Rough figures, taken from calculations and perturbed at random

Within approximate HSE06, P on Si's site next to P on Si's site in zircon-type HfSiO4 is found to have an energy of the 0/-2 transition above the valence band top of 5.38 eV.
Within approximate HSE06, an extra, interstitial F atom beside a B atom occupying a Ga site in wurtzite GaN (P63mc) (remark: B_Ga–F_i can rearrange into a lower defect; F_i can rearrange into a lower defect) is found to have a binding energy (attraction positive) for B_Ga(0) + F_i(0) → B_Ga–F_i(0) of 1.73 eV.
Sn at a site normally held by Si immediately neighbouring a single O interstitial in alpha-quartz SiO2 (P3221) was studied in approximate HSE06, where its energy of the +1/0 transition above the valence band top equals 2.02 eV.
The 0 state of vacancy-assisted C on O sites (with V_O) in Y2O3 (Ia-3) (bixbyite) was studied in approximate r2SCAN, where its migration barrier (in all three dimensions) equals 2.54 eV.
One N atom in place of a host C atom and the C monovacancy on neighbouring sites in β-SiC was studied in approximate HSE06, where its transition level above valence band (+3/+2) equals 0.98 eV.
The N_O substitutional defect next to the Y-on-Ge substitution in hexagonal GeO2 was studied in approximate HSE06 (remark: N_O–Y_Ge(+3) can rearrange into a lower defect; N_O–Y_Ge(+3) may not be converged; N_O–Y_Ge can rearrange into a lower defect; the host may rearrange around N_O–Y_Ge(+2); a lower state of N_O–Y_Ge(+3) may be missing), where its +3/+2 charge-state transition energy above the VBM equals 0.55 eV.
Within approximate HSE06, silicon substituting for hafnium next to a vacancy on the zirconium site in HfZrO4 (Pc) (an ordered alloy) (remark: Si_Hf–v_Zr(0) can rearrange into a lower defect; the host may rearrange around Si_Hf–v_Zr(0); the host may rearrange around Si_Hf–v_Zr(-1); Si_Hf–v_Zr can rearrange into a lower defect) is found to have a 0/-1 ionization level above the VBM of 1.18 eV.
A C atom occupying an Al site next to an O interstitial in α-Al2O3 (R-3c) was studied in approximate HSE06 (remark: the host may rearrange around C_Al–O_i(+3)), where its +3/+2 ionization level above the VBM equals 0.48 eV.
The -2 state of As-site S with an adjacent As vacancy in zinc-blende AlAs was studied in approximate HSE06, where its migration barrier (in all three dimensions) equals 2.62 eV.
The 1NN complex of the Si_N substitutional defect with Si at a site normally held by N in β-Si3N4 was studied in approximate HSE06, where its binding energy (positive if they attract) (Si_N(+1) + Si_N(+1) → Si_N–Si_N(+2)) equals -0.05 eV.
Ga on Ti moving with a neighbouring V_Ti with charge -5 in rutile TiO2 was studied in approximate r2SCAN (remark: The guest and the vacancy have formal charges of one sign, so they may repel, and be kept together only by the definition), where its migration enthalpy (within the (0 0 1) plane) equals 1.41 eV.
A nearest-neighbor pair of a fluorine atom occupying an oxygen site and boron on the magnesium site in rock-salt MgO was studied in approximate HSE06 (remark: B_Mg–F_O can rearrange into a lower defect), where its binding energy (positive if they attract) (B_Mg(0) + F_O(+1) → B_Mg–F_O(+1)) equals 0.67 eV.
Within approximate HSE06, the nearest-neighbour pair of interstitial F and Ti on the Hf sublattice in monoclinic HfO2 (remark: the host may rearrange around Ti_Hf–F_i(0); Ti_Hf–F_i can rearrange into a lower defect) is found to have a E(0/-1) − E_VBM of 0.49 eV.
Within approximate r2SCAN, interstitially diffusing H in CoSi2 (Fm-3m) (fluorite-type) is found to have a migration barrier (in all three dimensions) of 0.38 eV.
Within approximate HSE06, a vacancy on the C site next to a V_C vacancy in diamond (C) is found to have a complex binding energy, v_C(+1) + v_C(+1) → v_C–v_C(+2) of 3.66 eV.
A nearest-neighbor pair of the nitrogen vacancy and a hafnium atom occupying an aluminum site in 2H-AlN was studied in approximate HSE06, where its (+1/0) level measured from the valence band maximum equals 3.46 eV.
Within approximate HSE06, substitutional Sn on the In site immediately neighbouring the F_O substitutional defect in crystalline InGaZnO4, with Ga and Zn ordered in rows is found to have a binding energy associated with F_O(+1) + Sn_In(+1) → F_O–Sn_In(+2) of -0.33 eV.
La substituting for Zr adjacent to the H interstitial in monoclinic ZrO2 was studied in approximate HSE06, where its defect-pair binding energy for La_Zr(-1) + H_i(+1) → La_Zr–H_i(0) equals 0.83 eV.
Within approximate HSE06, the Zr-on-In substitution directly beside N at a site normally held by O in bixbyite In2O3 (Ia-3) (remark: N_O–Zr_In(+3) has rearranged away from the named sites) is found to have a E(+3/+2) − E_VBM of 1.2 eV.
Cu interstitial [+1] in MoS2 (P63/mmc) (bulk 2H) was studied in approximate HSE06, where its rate-limiting migration barrier (within the (0 0 1) plane) equals 0.03 eV.
The La-on-Ca substitution and the F_i defect on neighbouring sites in alpha-CaF2 was studied in approximate HSE06 (remark: the host may rearrange around La_Ca–F_i(-1)), where its binding energy (positive if they attract) (La_Ca(0) + F_i(-1) → La_Ca–F_i(-1)) equals 0.48 eV.
Within approximate HSE06, a hydrogen atom at an interstitial site beside a hydrogen atom at an interstitial site in zinc-blende GaSb is found to have a binding energy, neutral complex from neutral partners of 2.56 eV.
Within approximate HSE06, Ge in place of one Si atom paired with a F_i interstitial in silicon is found to have a binding energy (Fermi level at mid-gap) of -0.05 eV.
Within approximate r2SCAN, Ga_int in the +3 charge state in wurtzite ZnO (remark: In r2SCAN a form with the displaced host atom further from the guest, or the host further rearranged, lies up to 0.3 eV below the lowest compact form) is found to have a hopping barrier for long-range diffusion (within the (0 0 1) plane) of 1.69 eV.
Within approximate HSE06, mobile interstitial Ti, q = +2 in cuprite Cu2O (remark: At the lowest form or the saddle a carrier is only weakly bound, and spreads over much of the supercell; The lowest form's or the saddle's largest moves, in the smaller cell and then in HSE06, add up to over 0.8 Å, so HSE06's value is less sure; At the highest saddle the closed shell isn't the lowest electronic state) is found to have an energy barrier for diffusion (excluding formation) (in all three dimensions) of 0.73 eV.
The Cd monovacancy as a nearest neighbour of substitutional P on the Te site in zinc-blende CdTe (F-43m) was studied in approximate HSE06 (remark: the host may rearrange around P_Te–v_Cd(+1); the host may rearrange around P_Te–v_Cd(-1); P_Te–v_Cd can rearrange into a lower defect), where its +1/-1 level, VBM-referenced equals 0.56 eV.
Interstitial calcium diffusion in SrTiO3 (I4/mcm) (tetragonal, charge +2) was studied in approximate HSE06, where its energy barrier for diffusion (excluding formation) (in all three dimensions) equals 1.45 eV.
O at a N site beside C in place of one B atom in h-BN (P63/mmc) was studied in approximate HSE06, where its transition level above valence band (0/-1) equals 5.14 eV.
The Cl_Se-In_Zn pair in sphalerite ZnSe was studied in approximate HSE06, where its binding energy (positive if they attract) (Fermi level at the valence band's top) equals -0.61 eV.
Interstitial H atoms [-1] in YF3 (orthorhombic) was studied in approximate r2SCAN, where its migration barrier (in all three dimensions) equals 0.37 eV.
A complex of C substituting for O and Ge replacing a Ga atom in monoclinic Ga2O3 was studied in approximate HSE06, where its binding energy with the Fermi level at the conduction band's bottom equals 1.26 eV.
A complex of an In_Sn substitution and In in place of one Sn atom in rutile SnO2 was studied in approximate HSE06, where its transition level below conduction band (-1/-2) equals 1.52 eV.